Machine-learning estimates, not calculations

- orthorhombic hafnium(IV) oxide in Pca21, defect pair of a substitutional Mg impurity at the Hf site and an O interstitial: ML-predicted HSE06 (remark: shallow levels aren't counted) ε(+1/0) − Ev 0.95 eV